Surrogate-model predictions

surrogate HSE06 hybrid DFT gives the (O_Al–Ge_Al) defect complex in sapphire (Al₂O₃) a pair binding energy for (Ge_Al-O_Al) (q = +1) from Ge_Al (q = +1) + O_Al (q = 0) (positive = bound) of 0.59 eV. estimated r2SCAN meta-GGA predicts that Coᵢ diffusion in orthorhombic Si₂N₂O (Cmc2₁) (triply positive) has a migration barrier of 0.66 eV. ML-HSE06 hybrid DFT gives the (Lu_Hf–B_Hf) defect complex in HfO₂ (Pca2₁) a pair binding energy for (B_Hf-Lu_Hf) (q = -2) from B_Hf (q = -1) + Lu_Hf (q = -1) (positive = bound) of 0.14 eV. estimated HSE06 hybrid DFT gives the (Zn_Ga–Re_Ga) defect complex in wurtzite GaN (remark: shallow levels aren't counted) a (+1/0) defect level above the top of the valence band of 2.04 eV. surrogate HSE06 hybrid DFT gives the (Cu_Zn–C_O) defect complex in wurtzite ZnO (remark: shallow levels aren't counted) a (+1/0) defect level above the top of the valence band of 1.19 eV. estimated HSE06 hybrid DFT gives the (Bi_Si–Al_C) defect complex in 3C-SiC a pair binding energy for (Al_C-Bi_Si) (q = +2) from Al_C (q = +1) + Bi_Si (q = +1) (positive = bound) of 0.1 eV. estimated HSE06 hybrid DFT predicts that the (Na_Sr–In_Sr) defect complex in tetragonal SrTiO₃ has a pair binding energy for EF at midgap (positive = bound) of -0.06 eV. ML-HSE06 hybrid DFT gives the (S_As–Na_Ga) defect complex in ZB GaAs (remark: shallow levels aren't counted) a (0/−1) defect level above the top of the valence band of 0.07 eV.